Surrogate-model predictions

[ML-predicted DFT-HSE06] corundum (aluminium oxide), Ni–vacancy defect pair (Niᵢ–V_Al) (remark: shallow levels aren't counted): transition level below conduction band (-1/-2) = 3.76 eV